Output of a DFT surrogate for known or invented materials

Q: What does an ML model of a dielectric-dependent hybrid+SOC give for the LaAl$_{0.25}$Sc$_{0.75}$O$_3$/SrHfO$_3$ heterojunction grown on PrScO$_3$(001) (remark: this method failed a lab check)?
A: The VBO (first layer relative to the second layer) is 0.57 eV.